Output of a DFT surrogate (not simulated directly).

1. Ta alloyed with Zr (T = 800 K): ML-r2SCAN meta-GGA free energy of segregation to grain boundaries -0.52 eV
2. monolayer WSi2N4 on Pb(111): ML-r2SCAN+rVV10 unrelaxed work of separation 0.31 J/m²
3. PbSe2Sn (P2_1/c), (001) surface: ML-r2SCAN+rVV10 surface energy 0.34 J/m2
4. amorphous Al41Hf35Si24 oxynitride with 60% N: ML-r2SCAN with HSE06's shift (remark: a learned potential made the glass; this method failed a lab check) predicted Tauc gap 3.83 eV